Au(001) on ScN(001) (rock salt structure) / ML-r2SCAN+rVV10 with HSE06 band edges / electron barrier: 0.15 eV
Ca2F2Fe2OS2 (I4/mmm) / ML-r²SCAN (remark: without LO-TO splitting) / top optical phonon: 476 cm⁻¹
In3AlF6 (Immm) / ML-r²SCAN (remark: without LO-TO splitting) / top optical phonon: 583 cm⁻¹
Si3As4 (I-42m), at 300 K / ML-r²SCAN / isotopically pure lattice thermal conductivity: 21.0 W/(m K)
amorphous Ga47Ge11S10Te32 / ML-r2SCAN+D3 (remark: a learned potential made the glass) / predicted gap without tail states: 1.49 eV
amorphous Sn0.5Zn0.36Ga0.14O1.57 / ML-r2SCAN+rVV10 (remark: a learned potential made the glass) / Young's modulus: 118 GPa
C14H12O6S3 (C2/c), point defect F(S), under the most favorable growth conditions for the defect / ML-r2SCAN+rVV10 with HSE06 band edges (remark: further charges may be stable) / formation energy with Fermi level in mid gap: 1.31 eV
Cr2MgSe4 (Fd-3m) / ML-r2SCAN and HSE06 / static permittivity: 10.4
K3SbO3 (P213), (201) surface, from the bulk band edges / ML-HSE / ionization potential: 4.36 eV
GdSi2 on β-Ga2O3(100) / ML-r2SCAN with HSE06 band edges (remark: this method failed a lab check; 4f levels left out) / electron barrier: 0.15 eV
Hg0.1875Zn0.8125S0.4375Se0.5625/Al0.5625Ga0.4375As0.375Sb0.625 heterojunction, coherently strained to (001)-oriented InP / ML-HSE06 with spin–orbit coupling (remark: this method failed a lab check) / hole barrier from the first layer into the second: -1.08 eV
Mg2AlGaAg2Te3O3 (C2/m) / ML-r2SCAN+rVV10 (remark: without LO-TO splitting) / top optical phonon: 742 cm⁻¹
Sb2Te3(0001) deposited on InSe(0001) (P63/mmc) / ML-r2SCAN+rVV10 (remark: this method failed a lab check) / work of separation: 0.24 J/m²
amorphous HfZrOxNy (Hf:Zr = 96:4, O:N = 17:83) / ML-r2SCAN+rVV10 (remark: a learned potential made the glass) / formation energy: -2.12 eV/atom
amorphous Al0.44Si0.26Ba0.22Zr0.08O1.56 / ML-r²SCAN (remark: a learned potential made the glass) / static dielectric constant: 9.2
Mg2TiSn (P4/mmm) / ML-r²SCAN / bulk modulus: 66 GPa
AgCsS3Zr (11-20) surface (P31m) / ML-r2SCAN+rVV10 / ionization potential: 4.66 eV
C12H15Br3 (P-1) / ML-r2SCAN+rVV10 / hole mass: 4.0 m_e
Sr2Pt3In5 (Cmc21) / ML-r2SCAN, from the Fermi surface / mean plasma frequency: 3.38 eV
ScAgTe2Se6 (2L) / ML-r2SCAN+rVV10 (remark: this method failed a lab check) / work of separation: 0.316 J/m²
In0.375Al0.125Ga0.5P/GaP heterojunction, coherently strained to (001)-oriented AlP / ML-HSE06 with spin–orbit coupling (remark: this method failed a lab check) / hole barrier from the first layer into the second: 0.06 eV
MgScZr2 (111) surface (P4mm) / ML-r²SCAN / surface energy: 1.41 J/m²
Al6Fe4Pa6Sm (P21/m) / ML-r²SCAN (remark: 4f levels left out) / predicted band gap: 0.00 eV
MgZnTe2 (P3m1), Zn on Te's site / ML-HSE (remark: further charges may be stable) / transition level above valence band (0/-1): 1.86 eV
amorphous Ga11Se84Sn5 / ML-r2SCAN+rVV10 (remark: a learned potential made the glass) / Young's modulus: 16.5 GPa
amorphous Si15Te69S16 / ML-r2SCAN+rVV10 (remark: a learned potential made the glass) / formation energy: -0.08 eV/atom
single-layer phosphorene on a Ti2CCl2 electrode / ML-r2SCAN+rVV10 with HSE06 band edges (remark: this method failed a lab check) / electron barrier: 0.81 eV
Ba3Lu4O12 (Im-3) / ML-GGA-PBEsol / energy of formation: -2.76 eV per atom
amorphous ZrO2/Ta3Ru interface / ML-r²SCAN (remark: a learned potential made the glass; this method failed a lab check) / effective work function: 3.96 eV
AgCa8Mg2 (C2/m) / ML-r²SCAN / plasma frequency: 3.09 eV
CdCu2SSe3Sn (Cm), point defect O(S) / ML-r2SCAN with HSE06 band edges (remark: further charges may be stable) / transition level above valence band (+1/0): 0.01 eV
amorphous Sb9Se23Te68 / ML-r2SCAN with HSE06's shift (remark: a learned potential made the glass; this method failed a lab check) / predicted Tauc gap: 0.57 eV